ML estimates (not calculations).

- a-SnO2-SiO2-BaO (30 mol% SiO2 and 16 mol% BaO, balance SnO2): ML-r2SCAN with HSE06's shift (remark: a learned potential made the glass; this method failed a lab check) predicted Tauc-plot optical bandgap 3.37 eV
- a-Ta0.78Mg0.17Si0.05O2.22: ML-r2SCAN with HSE06's shift (remark: a learned potential made the glass; this method failed a lab check) predicted Tauc-plot optical bandgap 4.75 eV
- a-Se12Te55Ti33: ML-r2SCAN with HSE06's shift (remark: a learned potential made the glass; this method failed a lab check) predicted Tauc-plot optical bandgap 1.20 eV
- a-Ge44Sb26Se15Te15: ML-r2SCAN with HSE06's shift (remark: a learned potential made the glass; this method failed a lab check) predicted Tauc-plot optical bandgap 0.33 eV